Estimates, from a fitted model

ML-estimated fundamental gap [eV]:
Ba6Ga2SiSe11, 2.40
Sr0.4Ba0.6Cu3Ti4O12, 1.69
ZnAlPO, 2.47
MnTiO4, 1.62
In0.98Te2Bi0.02Ag0.5Cu0.45, 0.90
K3DyAs2, 0.88
MgZnSb, 0.46
LiLaMg2H7, 2.88
Na2Zn5P4O16 [P-1], 5.19
Nd4MnS6O, 2.20
K2In3AgS6, 2.28
K1.5Na0.5PdSn2Se6, 1.56
Tm0.95Lu0.05IO, 4.32
Li0.7Co0.98Fe0.02O2, 1.12
KTm2AsS7, 2.41
Hf0.97Ge0.03P3O6, 4.65
ErAsO4 [I41/amd], 5.87
Cu2.03Zn1.0296Cd0.0104Ge0.66Al0.31Se4, 1.45
Zn0.96Cd0.04S, 3.54
Eu6W2Se2S11, 1.40
HoRhO3 perovskite, 1.85
Li0.2CdP1.6Bi0.4, 0.97
Dy3Ni0.5Co0.5GaS7, 1.58
Cd0.75CuFSeSr0.25, 2.02
HfS0.95Se1.05, 1.49
Zn0.74Mn0.26Se, 2.83
Cs2ZnGe2.5Si0.5S8, 3.34
Hg0.85Cd0.15BeTe2, 1.39
Fe0.58Cu0.42Cr2S4, 0.71
BaGa2SiSe6, 2.82
Cs2TiAg2Te4 [P42/mcm], 1.53
RbMnCl3, 5.38